PtMgBa<sub>2</sub>O<sub>6</sub> (No. 225) | ML-hybrid DFT (HSE06) | estimated VBM–CBM gap 0.00 eV
PbLiF<sub>3</sub> (No. 11) | ML-hybrid DFT (HSE06) | estimated VBM–CBM gap 5.50 eV
TcScRa<sub>2</sub>S<sub>6</sub> (No. 225) | ML-hybrid DFT (HSE06) | estimated VBM–CBM gap 0.00 eV
HfNd<sub>4</sub>Ge<sub>3</sub>O<sub>14</sub> (No. 166) | an ML model of an optimally tuned hybrid (remark: 4f levels left out) | estimated VBM–CBM gap 5.96 eV